HfCu₄Zn₅ [P4/mmm, no. 123] / ML-DFT-r2SCAN / shear modulus: 47.0 GPa
Zr2GaGe3 [Amm2] / ML-DFT-r2SCAN / shear modulus: 82 GPa